A fitted model's guesses (not calculations):

Compound, Symmetry, Functional, Abbe number
tetragonal TlZnInF6, #102, ML-r2SCAN+U shifted to the HSE06 gap, 39.6